Task: estimate the ML-r²SCAN result for SrMg(SO4)2 (space group #164).
Answer: hole effective mass 2.89 m_e

Q: What does ML-r²SCAN give for Mg7BeZn7CdSe16 (space group Cm)?
A: The hole effective mass is 1.01 m_e.

Q: What does ML-r2SCAN+U give for SrNiIrO6 (space group P312)?
A: The hole effective mass is 7.9 m_e.

Q: What does ML-r²SCAN give for RbEuZnO3 (space group #63)?
A: The hole effective mass is 3.3 m_e.

Task: estimate the ML-r2SCAN+rVV10 result for FrGdSeS (space group P63mc).
Answer: hole effective mass 1.24 m_e

Task: estimate the ML-r2SCAN+rVV10, averaged at 300 K result for LaGePaO6 (space group #5).
Answer: avg. m_h* 3.11 m_e

Task: estimate the ML-r²SCAN result for Ca3La5Nb6Fe3Sn3O36 (space group #2).
Answer: hole effective mass 5.4 m_e

Q: What does ML-r2SCAN+rVV10 give for KGeP (space group #8)?
A: The hole effective mass is 1.23 m_e.

Q: What does ML-r2SCAN+U give for PbV12O30 (space group P1)?
A: The hole effective mass is 9.7 m_e.

Q: What does ML-r2SCAN+rVV10 give for P5H5BO4 (space group #14)?
A: The hole effective mass is 2.30 m_e.

Q: What does ML-HSE06 with spin-orbit coupling where it matters, averaged at 300 K, over all directions give for CaCdSi2P4 (space group #82)?
A: The average hole effective mass (HSE06) is 0.60 m_e.

Task: estimate the ML-r2SCAN+rVV10 result for Al2SeSBr2 (space group #8).
Answer: hole effective mass 1.51 m_e